crystal & symmetry & case & theory & remark & result \\
\hline
Ti4AgFe(110) slab & P4/mmm, tetragonal & - & ML-r2SCAN meta-GGA & - & γ_surf 1.97 J m-2 \\
fcc Ga & - & isolated P impurity & ML-r2SCAN meta-GGA & - & enthalpy of dissolution of the solute from its elemental form 0.72 eV \\
ZrAl3/β-Ga2O3(100) & - & - & ML-r2SCAN with HSE06 band edges & this method failed a lab check & n-type Schottky barrier height 0.05 eV \\
SmNi2Si2 & I4/mmm & (103) surface & ML-r2SCAN meta-GGA & - & γ_surf 1.53 J m-2 \\
RuPd3In4 & P4/mmm, tetragonal & - & ML-r2SCAN meta-GGA & - & modulus of rigidity (G) 46.4 GPa \\
β-Al0.25In0.25Ga1.5O3/β-Ga1.5Al0.5O3 (substrate: β-Ga2O3(001)) & - & - & an ML model of a dielectric-dependent hybrid with spin–orbit coupling & this method failed a lab check & ΔEc (β-Al0.5Ga1.5O3 relative to β-Al0.25In0.25Ga1.5O3) 0.37 eV \\
RuAl(110)/LaOCl(001) interface & - & - & ML-r2SCAN+rVV10 with HSE06 band edges & - & n-type Schottky barrier height 1.74 eV \\
Al2Mo3O12 & Pbcn, orthorhombic & - & ML-r2SCAN+U+rVV10 & - & predicted band gap Eg 4.24 eV \\
Ac2HfN2Se2 & I4/mmm, tetragonal & - & ML-HSE06 hybrid DFT & - & predicted band gap Eg 1.73 eV \\
CsClO4 & P4/nbm, tetragonal & - & ML-r2SCAN meta-GGA & without LO-TO splitting & highest-frequency Γ mode without LO–TO splitting 1148 cm^-1 \\
amorphous 87PbO·13Ta2O5 & - & - & ML-r2SCAN+rVV10 & a learned potential made the glass & elastic modulus (E) 35.4 GPa \\
MgPd2Au4 & I4/mmm & (112) surface & an ML model of the study of adsorption in HSE06 (starting from r2SCAN's structures) & - & E_ads of NH3 (HSE06) -1.01 eV \\
Cl impurity in Ta at T = 400 K & - & - & ML-r2SCAN meta-GGA & - & GB segregation free energy -1.91 eV \\
Mg2Cr2CoAg8Rh8 & C222, orthorhombic & - & ML-r2SCAN meta-GGA & - & Drude plasma energy ħΩ_p 3.37 eV \\
β-Ga0.75Al1.25O3/β-Al0.75In0.5Ga0.75O3 (substrate: β-AlGaO3(010)) & - & - & an ML model of a dielectric-dependent hybrid with spin–orbit coupling & this method failed a lab check & ΔEv (β-Al1.25Ga0.75O3 relative to β-Al0.75In0.5Ga0.75O3) -0.19 eV \\
RbNaZnO2 & C2/c & - & ML-HSE06 hybrid DFT & - & optical dielectric constant 3.00 \\
amorphous Al52Si35Ti13 oxide & - & - & an ML model of a learned potential & - & ρ_mass 2.68 g/cm³ \\
YRePoGe & P-43n & - & ML-r2SCAN+rVV10 & - & predicted band gap Eg 0.06 eV \\
LaRh3/diamond(001) & - & - & ML-r2SCAN with HSE06 band edges & this method failed a lab check & n-type Schottky barrier height 4.17 eV \\
cubic PbSe(111)/cubic CoAl2O4(100) interface & - & - & ML-r2SCAN+rVV10 & this method failed a lab check & work of separation 0.99 J m-2 \\
Ta3Ni7(001) slab & C2/m, monoclinic & - & ML-r2SCAN meta-GGA & - & γ_surf 2.60 J m-2 \\
VLaO4 & Cm, monoclinic & - & ML-r2SCAN meta-GGA & - & hole mass 3.8 m0 \\
Cs2BaSbF12 & C2/m, monoclinic & - & ML-HSE06 hybrid DFT & - & predicted band gap Eg 3.07 eV \\
amorphous 69.6ZnO·10.5Ga2O3·12.2ZrO2·7.7SnO2 & - & - & ML-r2SCAN+rVV10 & a learned potential made the glass & formation energy E_f -1.96 eV/atom \\